ML estimates (not calculations):

When Zr hopping between interstitial positions in B33 CoZr (path: the easiest) is calculated with ML-r²SCAN on a learned potential's paths, the migration barrier is 0.72 eV.
We ran ML-r²SCAN+rVV10 on a learned potential's paths on Te migration by the interstitial mechanism in Sr4GeTe2 (Pbam) (charge: -2, path: the easiest) and found that its migration barrier is 0.61 eV.
When Sc diffusion via vacancies in ScVO4 (I41/amd) (ion charge: 3, path: the easiest) is calculated with ML-r²SCAN on a learned potential's paths, the migration barrier is 2.08 eV.
When Al diffusion via vacancies in La5Ni2Al3 (Cmcm) (path: the easiest) is calculated with ML-r²SCAN on a learned potential's paths, the migration barrier is 1.34 eV.
We ran ML-r²SCAN+rVV10 on a learned potential's paths on Sr diffusion via vacancies in SrCuGe3 (I4mm) (path: the easiest) and found that its migration barrier is 2.00 eV.
When O migration by the vacancy mechanism in ScAlO3 (R32) (charge: -2, path: the easiest) is calculated with ML-HSE06 on a learned potential's paths, the migration barrier is 0.96 eV.
We ran ML-r²SCAN on a learned potential's paths on Ni migration by the interstitial mechanism in ScNi3 (P63/mmc) (path: the easiest) and found that its migration barrier is 0.31 eV.
When F diffusion via vacancies in Cu2(TaO4)F (C2/c) (ion charge: -1, path: the easiest) is calculated with ML-HSE06 on a learned potential's paths, the migration barrier is 0.50 eV.
We ran ML-r²SCAN on a learned potential's paths on In diffusion via vacancies in In3Al (Fm-3m) (path: the easiest) and found that its migration barrier is 0.19 eV.
We ran ML-r²SCAN+rVV10 on a learned potential's paths on K migration by the interstitial mechanism in K2C3 (Cmc21) (charge: 1, path: the easiest) and found that its migration barrier is 0.30 eV.
We ran ML-r²SCAN+rVV10 on a learned potential's paths on Ti migration by the vacancy mechanism in TiVCrAl (F-43m) (charge: -2, path: the easiest) and found that its migration barrier is 0.94 eV.
When Sn hopping between interstitial positions in SnSi15S32 (I-4) (ion charge: 2, path: the easiest) is calculated with ML-HSE06 on a learned potential's paths, the migration barrier is 0.98 eV.
When Y hopping between interstitial positions in YBi3O6 (P-1) (ion charge: 3, path: the easiest) is calculated with ML-r²SCAN on a learned potential's paths, the migration barrier is 1.46 eV.
When Sn diffusion via vacancies in Ti12SnSb3 (Pmmm) (path: the easiest) is calculated with ML-r²SCAN on a learned potential's paths, the migration barrier is 1.87 eV.
We ran ML-r²SCAN on a learned potential's paths on Zn migration by the vacancy mechanism in ZnCrS4 (P2/c) (charge: 2, path: the easiest) and found that its migration barrier is 0.95 eV.
We ran ML-r²SCAN on a learned potential's paths on Cu diffusion via vacancies in Cu2CoSiS4 (Pmn21) (ion charge: 1, path: the easiest) and found that its migration barrier is 0.86 eV.